# Machine-learning estimates

We ran ML-HSE06 + SOC on AlAs0.75P0.25/AlP on Ge(110) (remark: this method failed a lab check) and found that its valence band offset of AlAs$_{0.75}$P$_{0.25}$ with respect to AlP is 0.3 eV.
When the (30$\bar{3}$1) BaPt$_3$Mg$_2$ surface [P6/mmm] is calculated with ML-r²SCAN, the E$_{vac}$ − E$_F$ is 3.3 eV.
We ran ML-HSE06 on the (103) Ba$_2$ScO$_3$F surface [Immm] (from the bulk band edges) and found that its IP is 4.4 eV.
When Sb$_5$Ga$_3$Ba [P6$_3$/mcm] is calculated with ML-r²SCAN, the E$_f$ is -0.3 eV per atom.
We ran ML-r²SCAN+rVV10 on a Cd(10$\bar{1}$0) contact to single-layer TiS$_3$ and found that its unrelaxed work of adhesion is 0.5 J m⁻².
We ran ML-r²SCAN+rVV10 on Rb$_4$Ag$_2$Te$_3$Cl$_{12}$ [P4/mmm] and found that its effective mass of electrons is 0.5 mₑ.
We ran ML-r²SCAN on the (101) LaW$_2$As$_5$ surface [P2$_1$/m] and found that its E$_{vac}$ − E$_F$ is 4.4 eV.
When amorphous AlBON (41.77 at.% Al, 0.42 at.% B, 46.82 at.% O and 10.98 at.% N) is calculated with ML-r²SCAN with HSE06's shift (remark: a learned potential made the glass; this method failed a lab check), the predicted optical band gap (Tauc) is 4.8 eV.
When Fm-3m ErAs(100) on R-3m Sb2Te3(0001) is calculated with ML-r²SCAN+rVV10 (remark: this method failed a lab check), the work per unit area to separate the interface into two free surfaces is 0.5 J m⁻².
When a dilute Rh solute in carbon [P6$_3$/mmc] is calculated with ML-r²SCAN+rVV10, the enthalpy of dissolution of the solute from its elemental form is 5.5 eV.
We ran ML-r²SCAN on GaGe2 [P6222] and found that its average linear thermal expansion coefficient at 300 K is 14 ×10⁻⁶ K⁻¹.
When Zr$_2$CoV$_3$Si$_4$ [P$\bar{4}$m2] is calculated with ML-HSE06, the predicted energy gap is 0.0 eV.
We ran ML-HSE06 on H$_\text{i}$ in NdMoO$_4$Br [P$\bar{1}$] (remark: further charges may be stable; 4f levels left out) and found that its trap level E$_t$ − E$_v$ (+/0) is 1.9 eV.
We ran ML-r²SCAN+rVV10 on BeHg$_4$Te$_5$ [I$\bar{4}$m2] and found that its elastic shear modulus is 16 GPa.
We ran ML-r²SCAN on a learned potential's paths on vacancy-mediated O self-diffusion in CdSc$_3$O$_6$ [R3] (path: the easiest) and found that its migration energy is 0.9 eV.
We ran ML-r²SCAN on amorphous Mg-N (38 at.% N, balance Mg) (remark: a learned potential made the glass; the modulus is about 15% above a fully relaxed glass's) and found that its Young modulus is 94 GPa.
We ran an ML model of the study of adsorption in HSE06 (starting from r²SCAN's structures) on the (111) CaPt$_9$Cu$_{23}$Zn$_3$ surface [P1] and found that its HSE06 adsorption energy of OH is -0.5 eV.
When the (001) surface of Li2SO4 [Fddd] (from the bulk band edges) is calculated with ML-HSE06, the IP is 8.8 eV.
We ran ML-r²SCAN on Vac$_\text{O}^{0}$ in SrAs$_2$O$_6$ [P$\bar{3}$1m] (at the O-rich extreme) and found that its defect formation enthalpy ΔH$_f$ is 4.2 eV.
When W2Nb5Ga [I4/mmm] is calculated with ML-r²SCAN, the E$_f$ is -0.1 eV per atom.
When Ni$_\text{V}$ in nickel(II) metavanadate [C2/m] is calculated with ML-r²SCAN with HSE06 band edges (remark: further charges may be stable), the trap level E$_t$ − E$_v$ (+/0) is 1.1 eV.
We ran ML-r²SCAN+rVV10 on C$_{14}$H$_{12}$S$_6$ [C2/c] and found that its E$_f$ is 0.1 eV per atom.
When the corundum-structured Al$_2$O$_3$(11$\bar{2}$0)/Pt$_3$Sn(111) interface is calculated with ML-r²SCAN+rVV10 with HSE06 band edges, the Schottky barrier Φ$_n$ is 3.7 eV.
When Nd$_4$Se$_2$S [R$\bar{3}$m] is calculated with ML-r²SCAN+rVV10 (remark: 4f levels left out), the predicted energy gap is 0.0 eV.